Estimates, from a fitted model

Columns: ML-estimated energy gap [eV]; ML-estimated formation enthalpy [eV atom⁻¹]
BaPrAgTe3 = 1.46 -1.4
Ba2Sb1.1Bi0.9O5 (No. 4) = 2.74 -2.2
Sn0.96Pb0.04C = 1.29 0.50
RbZn2CrBr2O3 = 3.53 -1.8
Sr4Sm0.6Gd0.4B3O10 = 5.75 -3.2
LiBiSeO (No. 129) = 1.04 -1.2
R-3m Ba3Cr1.94W0.06O8 = 1.02 -2.7
HoCrTeO6 = 2.81 -2.4